{"compound": "MnCaRb2F6", "space_group": "Fm-3m, cubic", "method": "ML-r2SCAN+U", "conduction-band effective mass [mₑ]": 0.50}
{"compound": "MgTe3O9", "space_group": "Cc, monoclinic", "method": "ML-r2SCAN", "conduction-band effective mass [mₑ]": 1.15}
{"compound": "Re3S4Br", "space_group": "P21/c, monoclinic", "method": "ML-r2SCAN", "conduction-band effective mass [mₑ]": 2.62}
{"compound": "CsTaN2", "space_group": "I-42d", "method": "ML-r2SCAN+rVV10", "conduction-band effective mass [mₑ]": 0.56}
{"compound": "MgRbH2", "space_group": "C2, monoclinic", "method": "ML-r2SCAN+rVV10", "conduction-band effective mass [mₑ]": 0.66}
{"compound": "Hg3In2Cd2V3N5O25", "space_group": "P21/c, monoclinic", "method": "ML-r2SCAN+U+rVV10", "conduction-band effective mass [mₑ]": 5.3}
{"compound": "Ga2K2Se7", "space_group": "C2/c, monoclinic", "method": "ML-r2SCAN+rVV10", "conduction-band effective mass [mₑ]": 0.64}
{"compound": "AmCN2F", "space_group": "P21/m, monoclinic", "method": "ML-r2SCAN", "conduction-band effective mass [mₑ]": 9.9}
{"compound": "Ga2Tl2Al5Ba3As11", "space_group": "P1, triclinic", "method": "ML-r2SCAN+rVV10", "conduction-band effective mass [mₑ]": 0.32}
{"compound": "Cd2HgRb2Te4", "space_group": "Ima2, orthorhombic", "method": "ML-r2SCAN+rVV10", "conduction-band effective mass [mₑ]": 0.228}
{"compound": "PtCuBiTe3", "space_group": "P212121, orthorhombic", "method": "ML-r2SCAN", "conduction-band effective mass [mₑ]": 0.36}
{"compound": "Sc2MgBr6", "space_group": "C2/m, monoclinic", "method": "ML-r2SCAN", "conduction-band effective mass [mₑ]": 2.72}